Output of a DFT surrogate for possibly hypothetical materials (not calculations):

- trigonal ZrMg<sub>2</sub>HfC [P-3m1]: ML-r2SCAN E<sub>form</sub> -0.4 eV atom⁻¹
- (100) orthorhombic FeSiO<sub>3</sub>Br surface [Ima2]: ML-r2SCAN ionization energy 7.1 eV
- Co on 3C-SiC(001): ML-r²SCAN with HSE06 band edges (remark: this method failed a lab check) electron Schottky barrier 0.6 eV
- rhombohedral SnCeAsN [R-3m], at 300 K: ML-r2SCAN lattice thermal conductivity κ<sub>l</sub> in the absence of isotopic disorder 6 W/m-K
- tetragonal RuIr<sub>12</sub>Zn<sub>2</sub>Al [P4/mmm]: ML-r2SCAN plasma energy 4.9 eV
- CaRu gate on amorphous HfO<sub>2</sub>, interfacial oxygen 7 nm⁻²: ML-r2SCAN (remark: a learned potential made the glass) work of separation W<sub>sep</sub> without relaxation 3.0 J/m2
- cubic AmLiFr<sub>2</sub>Cl<sub>6</sub> [Fm-3m]: ML-r²SCAN and r²SCAN+rVV10 optical dielectric constant 3.1
- Nb(110) on W-ended WC(0001) (tungsten carbide structure): ML-r²SCAN+rVV10 (remark: this method failed a lab check) separation work 5.2 J/m2
- ZrSi<sub>2</sub>/GaN(0001): ML-r2SCAN γ<sub>int</sub> 0.6 J/m2
- monoclinic BaS<sub>2</sub> (barium disulfide) [C2/c], As replacing S: ML-DD-RSH-CAM (remark: further charges may be stable) charge-state transition level (+/0) referenced to the VBM 1.1 eV
- AgZn/3C-SiC(100): ML-r2SCAN γ<sub>int</sub> 1.7 J/m2
- amorphous Si<sub>32.9</sub>Mg<sub>6.3</sub>O<sub>38.3</sub>N<sub>22.5</sub>: ML-r2SCAN (remark: a learned potential made the glass) predicted bandgap energy with band tails included 3.5 eV
- monoclinic Au<sub>2</sub>PtF<sub>8</sub> [P2<sub>1</sub>/c]: ML-r2SCAN (remark: without LO-TO splitting) highest-frequency Γ mode without LO–TO splitting 618 1/cm
- Mg6Se7 [P-3m1]: ML-r²SCAN+rVV10 (remark: without LO-TO splitting) highest-frequency Γ mode without LO–TO splitting 327 1/cm
- amorphous Si-Y-Al-O (cation ratio Si:Y:Al = 67:23:10): ML-HSE06 (remark: a learned potential made the glass) predicted bandgap energy with band tails included 5.9 eV
- cubic NiRe<sub>2</sub>O<sub>8</sub> (nickel perrhenate) [P2<sub>1</sub>3], at 300 K: ML-r²SCAN+U+rVV10 lattice thermal conductivity κ<sub>l</sub> in the absence of isotopic disorder 1.1 W/m-K
- rhombohedral Al<sub>2</sub>O<sub>3</sub> (alumina) [R-3c], Ti replacing Al: an ML model of the study of a defect (r²SCAN, against HSE06's band edges) (remark: further charges may be stable) defect formation energy for a midgap Fermi level, minimized over the allowed atomic chemical potentials 0.7 eV
- cubic Ti (titanium) [Im-3m], dilute solid solution of lanthanum: ML-r2SCAN enthalpy of solution from the pure element 1.6 eV
- In<sub>0.375</sub>Al<sub>0.625</sub>N/Al<sub>0.5</sub>Ga<sub>0.5</sub>N interface, strained to GaN (0001): ML-HSE06 + SOC (remark: this method failed a lab check) valence-band offset (In<sub>0.375</sub>Al<sub>0.625</sub>N minus Al<sub>0.5</sub>Ga<sub>0.5</sub>N) 0.4 eV
- tetragonal Sr<sub>4</sub>SeS<sub>3</sub> [P4/mmm], Se vacancy, in the growth that favours it most: ML-r²SCAN+rVV10 with HSE06 band edges (remark: further charges may be stable) defect formation energy with E<sub>F</sub> halfway between the VBM and CBM -0.8 eV
- monolayer PtS<sub>2</sub> in contact with IrTe<sub>2</sub>: ML-r²SCAN+rVV10 ideal work of separation (unrelaxed) 0.3 J/m2
- orthorhombic Mg<sub>12</sub>SbPd<sub>8</sub>Au<sub>18</sub> [Immm]: ML-r2SCAN predicted band gap 0.0 eV
- Na4Pd2O [P4/nmm], (113) surface: ML-r2SCAN surface energy 0.5 J/m2
- Pr2Cu2GeC [Immm]: ML-r2SCAN E<sub>form</sub> -0.4 eV atom⁻¹
- monoclinic Cu<sub>2</sub>CaBa<sub>3</sub> [C2/m]: ML-r2SCAN plasma energy 2.0 eV
- amorphous niobium-germanium-arsenic (27 at.% Nb, 58 at.% Ge and 15 at.% As): ML-r²SCAN+rVV10 (remark: a learned potential made the glass) tensile modulus 93 GPa
- tetragonal Ga<sub>2</sub>PbTe<sub>4</sub> [I422]: ML-r2SCAN effective mass of holes 0.5 m₀
- amorphous SiO2/HfO2 with an oxide layer of 50% Ba and 50% Tm: ML-r2SCAN (remark: a learned potential made the glass; this method failed a lab check; the HfO2 is largely crystalline) threshold voltage shift -0.89 V
- monoclinic Mg<sub>4</sub>CsP<sub>3</sub> [P2]: ML-HSE06 predicted band gap 2.1 eV
- orthorhombic Ta<sub>3</sub>LaO<sub>9</sub> [Pnma]: ML-r2SCAN (remark: without LO-TO splitting) highest-frequency Γ mode without LO–TO splitting 916 1/cm
- monolayer α-In<sub>2</sub>Se<sub>3</sub> (octahedral In down) in contact with ZrSiS: ML-r²SCAN+rVV10 with HSE06 band edges (remark: this method failed a lab check) electron Schottky barrier -0.2 eV
- Mg3B2Sb6C [P-4m2]: ML-r2SCAN shear elastic modulus 28 GPa